Calculated results with some random noise added

α-Al2O3, vacancy on the Al site beside Ca substituting for Al by approximate HSE06 (remark: Ca_Al–v_Al can rearrange into a lower defect; v_Al can rearrange into a lower defect) -> energy lowering upon pairing, Ca_Al(-1) + v_Al(-1) → Ca_Al–v_Al(-2) 0.86 eV
monoclinic HfO2, Ti on Hf's site next to Zr on Hf's site by approximate HSE06 -> neutral-state association energy 0.08 eV
beta-Ga2O3 (C2/m), Ge_Ga-Zn_Ga complex by approximate HSE06 -> binding energy (positive if they attract) (Fermi level at mid-gap) 0.83 eV
wurtzite GaN, single Si atom replacing Ga next to a vacancy left by a missing N atom by approximate HSE06 -> binding energy of the complex formed via Si_Ga(+1) + v_N(+1) → Si_Ga–v_N(+2) -1.47 eV
diamond cubic Si (Fd-3m), C_Si-Sn_Si pair by approximate HSE06 -> pair binding energy at total charge 0 0.31 eV